At the ML-r2SCAN+rVV10 level, D0a Cu3Al (100) covered by cubic TaN (100) (remark: this method failed a lab check) shows a work of separation (WoS) of 2.3 J m-2.
According to ML-r2SCAN, GeTa2O6 (space group No. 62) has a hole effective mass of 3.1 m0.
At the ML-r2SCAN+U level, MgBa4O10 (space group No. 25) shows a hole effective mass of 2.8 m0.
At the ML-HSE06 with spin–orbit coupling level, In0.125Ga0.875As0.5P0.5/AlP (substrate: GaAs(001)) (remark: this method failed a lab check) shows a ΔEc (AlP relative to In0.125Ga0.875As0.5P0.5) of -0.5 eV.
According to ML-r2SCAN with HSE06 band edges, the ScZn/CdS (10-10) contact (remark: this method failed a lab check) has a φBn of 0.0 eV.
According to ML-r2SCAN+rVV10 and HSE06, Cs6Cd2Sn2HgSe9 (space group Cmcm) has a total (electronic + ionic) dielectric constant of 9.
At the ML-r2SCAN level, Zr2W2C3(10-17) (space group No. 166) shows an E_vac − EF of 3.8 eV.
According to ML-r2SCAN+rVV10, Fm-3m NaCl(110) on P-3m1 MgCl2(0001) (remark: this method failed a lab check) has a work of separation (WoS) of 0.2 J m-2.
At the ML-r2SCAN+U level, Sr2CoPdO4 (space group No. 123) shows a free-carrier plasma frequency of 2.2 eV.
At the ML-HSE06 level, Sr3Cu3Si2P5 (space group No. 52) shows an ε∞ of 10.
According to ML-HSE06, MgZn2In4Te9 (space group No. 82) has an estimated band gap Eg of 1.8 eV.
At the ML-r2SCAN+rVV10 level, NiTeSe2 (space group No. 4) shows a shear modulus of elasticity of 19 GPa.
At the ML-r2SCAN level, amorphous Al55In31Zn14 oxide (remark: a learned potential made the glass) shows an ε(0) of 11.
According to ML-r2SCAN+rVV10, Hf3ZrO (space group No. 148) has a B0 of 145 GPa.
According to ML-r2SCAN+rVV10, quasi-harmonic to first order, Sr3CaZr4Bi3Te (space group No. 129) has an average linear CTE at 300 K (r2SCAN) of 12 ppm/°C.
According to ML-r2SCAN, KSr2BiF8 (space group No. 139) has a B0 of 68 GPa.
At the ML-r2SCAN level, V_Mo⁰ in SnMoO4 (space group No. 109) (Mo-rich chemical potentials) shows a defect formation energy of 4.0 eV.
At the ML-r2SCAN level, Y8Ga8NiPd7 (space group R-3m) shows a formation enthalpy of -0.9 eV per atom.
At the ML-HSE06 level, the (100) surface of RbPO3 (space group Pbcm) (from the bulk band edges) shows a valence band maximum below the vacuum level of 7.4 eV.
According to ML-r2SCAN with HSE06 band edges, N_Te in Sr2TeF2 (space group No. 139) (at the chemical potential limit most favorable to the defect) (remark: further charges may be stable) has a formation energy for EF in the middle of the band gap of 2.3 eV.
At the ML-r2SCAN+rVV10 level, Nb2InLa (space group No. 194) shows an estimated band gap Eg of 0.0 eV.
According to ML-HSE06 with spin–orbit coupling, In0.4375Ga0.5625As0.5625P0.4375/GaAsSb (Sb content 6.25%) (substrate: GaAs(001)) (remark: this method failed a lab check) has a ΔEv (In0.4375Ga0.5625As0.5625P0.4375 relative to GaAs0.9375Sb0.0625) of -0.2 eV.
According to ML-HSE06, FrMnAs (space group No. 146) has an ε∞ of 7.9.
At the ML-r2SCAN+rVV10 level, the Ni (111)/Ti-ended Ti5Si3 (10−11) interface (remark: this method failed a lab check) shows an interfacial cleavage energy of 4.3 J m-2.